Machine-learning estimates, not calculations

Formula	Theory	Remark	Work of separation [J m⁻²]
yellow TlI(111) grown on orthorhombic Sr₂Nb₂O₇(010)	surrogate r2SCAN+rVV10	-	0.33
CuAu-I-type MnPt(101) grown on β-Ta₂N(112̄1̄)	surrogate r2SCAN+rVV10	-	3.79
GdFeO3-type SrRuO₃(010) grown on cubic Nb₃Sn(100)	surrogate r2SCAN+rVV10	-	4.32
orthorhombic Cu₂GeTe₃(101) grown on hexagonal Ru₇B₃(0001)	surrogate r2SCAN+rVV10	-	3.11
Al(001) on Ti-terminated 211 MAX-type Ti₂GaC(0001)	surrogate r2SCAN+rVV10	this method has passed no lab check, and failed one on pairs that react	4.07
Pm-3m Cu3Au(111) on R-3m MgB9N(0001)	surrogate r2SCAN+rVV10	this method failed a lab check: work of separation	3.05
orthorhombic HfSi₂(010) grown on rhombohedral KPrO₂(101̄4)	surrogate r2SCAN+rVV10	this method failed a lab check: work of separation	1.67
tetragonal Ni₃P(100) grown on tetragonal TiAlN₂(001) [rock salt (100)]	surrogate r2SCAN+rVV10	-	2.9
trigonal SnS₂(0001) grown on trigonal BaMg₂P₂(0001)	surrogate r2SCAN+rVV10	-	0.55
orthorhombic Pd₃S(111) grown on tetragonal WSi₂(101)	surrogate r2SCAN+rVV10	-	3.66
tetragonal MnPd(101) grown on stannite-type Ag₂ZnSnS₄(001)	surrogate r2SCAN+rVV10	this method failed a lab check: work of separation	1.61
body-centered cubic Ta(110) grown on hexagonal NdGa₂(0001)	surrogate r2SCAN+rVV10	-	3.49